Estimates, from a fitted model

Columns: ML-estimated linear thermal expansion coefficient [10⁻⁶/K]; ML-estimated formation enthalpy [eV atom⁻¹]
Se₀.₀₅Ge₁.₉₅N₂O = 4.1 -0.73
Cu₂MnO₄ = 9.3 -1.2
FeN₃Sc₂ = 9.4 -1.5
Ti0.9P0.1O2 = 7.3 -3.2
Na₀.₉₉Fe₀.₂₉Ni₀.₇₁O₂ = 12.6 -1.6
O₈Sr₅W = 12.0 -3.0
BaZnWO5 [C2/c] = 11.2 -2.5
SnAs2Cl8O3 [P21/c] = 26.7 -1.0
Fe₀.₄Rh₁.₆ = 9.2 -0.05
Ni₀.₉₂Rh₀.₀₈ = 12.4 -0.02
Mo6As = 6.8 -0.08
CePt₃ = 10.6 -0.9
BSSi₂ = 6.6 -0.43
Br₄GeRb₂ = 36.4 -1.4
EuAs₂.₂₅P₀.₇₅ = 13.8 -0.77
Fe₀.₅₂Rh₁.₄₈ = 9.6 -0.09
Pb₀.₇₉Cd₀.₂₁Te = 20.7 -0.37
Al2GeSe5 = 10.3 -0.8
C₄FeSiTi₆ = 9.7 -0.9
Zr₀.₉₉Ta₀.₀₁ = 5.9 -0.06
Sr0.85Ba0.15SO4 = 18.7 -2.5
Cl₂CuMoO₃ = 16.4 -1.4
Hf2InO = 10.2 -1.5
Pt₀.₇₂Rh₀.₂₈ = 9.1 0.02
MnO₄Te = 8.0 -1.5
Co₀.₀₈Cu₀.₉₂O [Fm3̄m] = 9.3 -0.8
YBAs = 9.3 -1.0
Te₀.₇Se₀.₃ = 26.1 -0.03
MnNiRuSi [Fm3̄m] = 10.4 -0.47
As2SeO7 = 13.2 -1.2
F₅Li₂Sb = 27.3 -2.8
CaN = 16.3 -0.8